Calculated results with some random noise added

{"compound": "wurtzite GaN", "space_group": "P63mc", "system": "substitutional P on the N site directly beside an empty Ga lattice site", "method": "approximate HSE06", "remark": "P_N–v_Ga can rearrange into a lower defect", "binding energy (positive if they attract) (P_N(0) + v_Ga(-2) → P_N–v_Ga(-2)) [eV]": 1.72}
{"compound": "monoclinic HfO2", "system": "Sn_Hf-Li_i complex", "method": "approximate HSE06", "remark": "some electrons of Li_i(-1) may be the host's own", "binding energy (Fermi level at the conduction band's bottom) [eV]": 0}
{"compound": "4H-SiC", "system": "S on C's site next to a vacancy of C", "method": "approximate HSE06", "binding energy for S_C(+2) + v_C(0) → S_C–v_C(+2) [eV]": 1.1}
{"compound": "zinc-blende GaAs", "space_group": "F-43m", "system": "C on As's site next to a vacancy of As", "method": "approximate HSE06", "remark": "v_As can rearrange into a lower defect", "binding energy associated with C_As(-1) + v_As(+3) → C_As–v_As(+2) [eV]": 0.96}
{"compound": "C", "space_group": "Fd-3m", "system": "substitutional Ge on the C sublattice diffusing with a C vacancy in the -2 charge state, diamond-cubic", "method": "approximate HSE06", "migration energy (in all three dimensions) [eV]": 8.51}
{"compound": "InGaZnO4", "space_group": "P2/m", "system": "Zn vacancy paired with W substituting for In at nearest-neighbour distance, an ordered alloy", "method": "approximate HSE06", "remark": "W_In(+3) may not be converged", "energy gain upon W_In(+3) + v_Zn(-1) → W_In–v_Zn(+2) [eV]": 1.86}
{"compound": "α-Al2O3", "system": "1NN complex of a single Cu interstitial with C at a site normally held by O", "method": "approximate HSE06", "remark": "C_O–Cu_i(+5) can rearrange into a lower defect; C_O–Cu_i(+5) may not be converged; the host may rearrange around C_O–Cu_i(+5); a level of C_O–Cu_i may be missing", "binding energy (positive if they attract) (C_O(+3) + Cu_i(+2) → C_O–Cu_i(+5)) [eV]": -0.88}
{"compound": "β-Ga2O3", "system": "complex of the Ge_Ga substitutional defect and Hf occupying one Ga site at nearest-neighbour separation", "method": "approximate HSE06", "remark": "at or just beyond a band edge in HSE06", "transition level for +2/0 relative to the VBM [eV]": 4.01}
{"compound": "wurtzite AlN", "system": "vacancy on the N site", "method": "approximate HSE06", "0/-1 charge-state transition energy above the VBM [eV]": 4.79}
{"compound": "silicon", "system": "Ge on Si's site next to S on Si's site", "method": "approximate HSE06", "binding energy, neutral complex from neutral partners [eV]": 0.15}